Calculated results with some random noise added

When yttrium on the hafnium site beside calcium in place of one hafnium atom in monoclinic HfO2 is calculated with approximate HSE06 (remark: the host may rearrange around Ca_Hf–Y_Hf(0); the host may rearrange around Ca_Hf(0)), the binding energy of the 0 complex is 0.8 eV.